Rough figures, taken from calculations and perturbed at random

zircon-type ZrSiO4, migration of the Ni interstitial, neutral charge state
functional: approximate r2SCAN
migration energy (Em) parallel to [0 0 1]: 0.12 eV

wurtzite gallium nitride (P63mc), F in an interstitial position neighboring F in an interstitial position
functional: approximate HSE06
remark: F_i can rearrange into a lower defect
pair binding energy (F_i′ + F_i× -> (F_i-F_i)′, isolated defects minus complex): 1.74 eV

wurtzite aluminum nitride (P63mc), Mg substitutional on Al neighboring a Si substitutional on Al
functional: approximate HSE06
pair binding energy (neutral pair from neutral constituents, isolated defects minus complex): 5.48 eV

cubic magnesium oxide (Fm-3m), Al substitutional on Mg neighboring a Ga substitutional on Mg
functional: approximate HSE06
pair binding energy (Fermi level at the conduction band minimum, isolated defects minus complex): 0.46 eV

beta-gallium oxide, C substitutional on O neighboring Li in an interstitial position
functional: approximate HSE06
remark: the host may rearrange around C_O–Li_i(+4)
pair binding energy (C_O••• + Li_i• -> (C_O-Li_i)••••, isolated defects minus complex): -1.27 eV

zinc-blende GaAs (F-43m), Cu on Ga's site next to S on As's site
functional: approximate HSE06
(0/−) thermodynamic transition level above the valence band edge: 0.23 eV

bixbyite indium oxide, migration of the vanadium interstitial, 3+ charge state, unpaired electrons: 2
functional: approximate r2SCAN
migration barrier in all three dimensions: 1.53 eV

monoclinic IGZO (P2/m), W substitutional on In neighboring a Zn vacancy, ordered alloy
functional: approximate HSE06
remark: W_In(+3) may not be converged
pair binding energy (Fermi level in the middle of the gap, isolated defects minus complex): 2.59 eV